# A fitted model's guesses for possibly hypothetical materials

ML-r2SCAN+U+rVV10 predicts that K₂MnBrCl₃ (space group Immm) has a distance to the next valence band of its spin of 0.071 eV.
ML-r2SCAN+rVV10 predicts that I4̄2d CuInSe₂ (110) deposited on P4/nmm SmSF (001) has an interface dipole of 0.07 eV.
ML-r2SCAN meta-GGA gives NaCuGeS2 (space group P3m1) a predicted least direct gap of 1.16 eV.
ML-r2SCAN meta-GGA gives Rb₁₀Na₆Ag₄Pd₅O₂₀ (space group P2/c) a cohesive energy of 3.43 eV/atom.
ML-r2SCAN+rVV10 gives C2/m AlNbO₄ (110) deposited on F4̄3m BP (110) an interface dipole of -0.82 eV.
ML-r2SCAN meta-GGA gives NbTlB (space group Cmcm) a resistivity times mean free path along best axis of 9.7 ×10⁻¹⁶ Ω m².
ML-r2SCAN with spin–orbit coupling predicts that Cd5Al4S11 (space group C2) has a r2SCAN gap with the coupling of 2.65 eV.
ML-r2SCAN+rVV10 predicts that TiAl (101) in contact with β-gallia-type Ga₂O₃ (010) has a spacing of 1.24 Å.